These calculated values have been blurred a little, so none is exact

We ran approximate HSE on the (Hf_{Zr}–Nb_{Zr}) defect complex in baddeleyite (ZrO₂) and found that its binding energy (positive if they attract) (Hf_Zr(0) + Nb_Zr(+1) → Hf_Zr–Nb_Zr(+1)) is 0.16 eV. When the (F_{S}–V_{S}) defect complex in 2H-MoS₂ is calculated with approximate HSE, the binding energy (positive if they attract) (Fermi level at mid-gap) is 0.1 eV.